Estimates, from a fitted model

# ML-estimated photoelectric threshold [electronvolts]; ML-estimated thermal conductivity λ [W m⁻¹ K⁻¹]
Er3GeCl11 8.08 0.8
Ba3Ti3SO11 6.35 1.3
calcium zinc phosphide (Ca2ZnP2) 3.88 3.1
strontium cadmium indium phosphide (SrCd2In2P4) 4.83 1.8
BSbO 5.26 14
OH6NSnBr3 6.28 0.65
cesium indium sulfide (Cs3InS13) 5.32 0.63
Ni0.95Fe0.05PS3 6.22 5.9
EuO10Y6 4.91 5.3
calcium yttrium titanium nitride (CaYTi4N7) 4.32 3.7
Ge2O3 6.74 9
Sn2.5Ge0.5As4 5.10 4.4
Br7C3H12N3Sn2 6.08 0.9
cesium potassium phosphide (CsK2P) 1.74 0.74
magnesium bismuth selenide (Mg2Bi2Se5) 5.79 1.0
ZrS0.7Se1.3 6.42 5.7
CaSnH6I3N 5.54 1.0
lithium strontium rhenium nitride (LiSr2ReN4) 3.83 3.7
cesium tin palladium chloride (CsSn0.4Pd0.6Cl3) (Pm-3m) 6.28 0.61
thallium palladium iodide (TlPd2I5) (I4/mcm) 5.81 0.58
palladium copper oxide (Pd0.7Cu0.3O1.9) 7.57 10
Sr2Na2O7F2 5.64 1.5
Y7Te6As3 4.85 1.9
SnGe2H5CBr3 6.02 0.9